Estimates, from a fitted model

Columns: ML-estimated incompressibility [GPa]; ML-estimated thermal conductivity [W m⁻¹ K⁻¹]; ML-estimated volume per atom [Å³]
Pt0.99Au0.01 (Fm-3m, no. 225) = 290 64 15.11
YbLi5O8 = 69 3.10 9.73
ZrMg2Si2Rh5 = 190 24.9 14.55
Ni15Ca5Ge6As9 = 100 20.3 16.00
ZnLiS2 = 52 5.4 19.05
Y8Ce2Rh = 40 0.90 31.6
I41md AsO = 17 3.85 17.25
CoGaCaO4 = 140 3.91 11.54
In3Tl = 38 53 26.7
Al0.8Ni5.056Ir1.264W0.88 = 240 20.9 12.06
FeGe5Te5S = 42 0.88 24.8
Co4Si2O7(OH)2 = 100 3.50 10.50
CoRb3C6Sb6 = 27 2.14 27.1
FeClO3 (P63, no. 173) = 36 3.56 14.26
Sn5Ho2Li6O16 = 120 2.57 11.35
Ru0.4Os0.6 = 380 100 13.82
HgSbF7 = 34 1.29 14.59
Sc0.45Zr0.55F3.4 = 62 4.85 15.08
PtSrSe3 = 45 1.20 24.4
BiCu3 = 90 39.6 15.75
CrScMnSe4 = 62 1.59 21.7
I4/mcm RbP3 = 13 1.89 29.0
VGe = 150 7.2 14.52
SeTe2 = 20 1.53 30.6
BiCuLa = 64 1.97 26.0
AlMo6Se8 = 54 1.76 20.8